Values estimated by a neural network

At the ML-r2SCAN shifted to the HSE06 gap level, KCaTaO4 (space group Pbam) shows a lowest photon energy with direct absorption coefficient α_dir ≥ 1 μm⁻¹ of 5.5 eV.